Learned estimates of DFT results for materials that may not exist:

* LaBCr3O12 (No. 15): ML-r2SCAN meta-GGA hole effective mass mh* 13.3 m₀